formula & space group & method & reflectivity for light of wavelength 633 nm [%] \\
\hline
Ca$_{2}$MgPt & P4/mmm & ML-DFT-r2SCAN & 69.1 \\
Sr$_{2}$Sn$_{12}$P$_{7}$ & P$\bar{3}$ & ML-DFT-r2SCAN & 49.8 \\